Surrogate-model predictions for real and hypothetical materials (not simulated directly).

We ran ML-r²SCAN+rVV10 with HSE06 band edges on ZrS3 monolayer on a ZrSiS electrode (remark: this method failed a lab check) and found that its electron barrier height is 0.24 eV.
We ran ML-r²SCAN, quasi-harmonic to first order on RbCsLiFeF6 [#216] and found that its mean linear thermal expansion coefficient at 300 K from r2SCAN is 35.9 ppm/K.